Formula  Space group  Case  Method  Remark  Result
monoclinic Gd3MnAl2Zn5Pt2  C2/m  -  ML-r2SCAN  -  bulk modulus 94 GPa
Si(110) covered by NiSb  -  -  ML-r2SCAN  -  interface energy 0.6 J/m²
tetragonal Zn2SnSiAs4  I-4  lithium at the zinc position (Li_{Zn})  ML-HSE06  further charges may be stable  transition level above valence band (0/-1) 0.0 eV
monoclinic In2NbO5  P2_1/c  oxygen vacancy (V_{O}), growth conditions most conducive to defect formation  ML-r2SCAN with HSE06 band edges  further charges may be stable  formation energy with Fermi level in mid gap 0.7 eV
monoclinic AgLu6S5  C2/m  -  ML-r2SCAN  -  energy of formation -1.8 eV per atom
DyAl2PBr6  P3  (12-31) surface  ML-r2SCAN+rVV10  -  surface energy 0.2 J/m²
amorphous Co70Si30 oxide  -  -  ML-r2SCAN with HSE06's shift  a learned potential made the glass; this method failed a lab check  estimated Tauc gap 4.0 eV
orthorhombic HoPd2Ge(101)  Pnma  -  ML-RPBE  -  adsorption energy of CH3 by RPBE 0.5 eV
Ca2MgWO6  P21/c  N on O's site  ML-r2SCAN with HSE06 band edges  further charges may be stable  transition level above valence band (0/-1) 2.0 eV
Ba2N  P42/mnm  neutral Ba vacancy, Ba-rich  ML-r2SCAN  -  defect formation energy 1.6 eV
ZrTi2Mn3Al2O13  C2/m  at 300 K  ML-r2SCAN+U  -  isotopically pure lattice thermal conductivity 6 W/(m K)
triclinic C15H18ClNO2  P-1  -  ML-r2SCAN+rVV10  -  hole mass 11 m_e
rhombohedral NaPd2Te3  R3m  -  ML-r2SCAN  -  energy of formation -0.5 eV per atom
monoclinic ScFe3Al2  C2/m  -  ML-r2SCAN  -  estimated band gap 0.0 eV
tetragonal LaYScAlO6  P4_2  -  ML-r2SCAN  -  shear modulus 99 GPa
amorphous Al61Ca29Ta10  -  -  ML-r2SCAN  a learned potential made the glass  density 3.2 g/cm³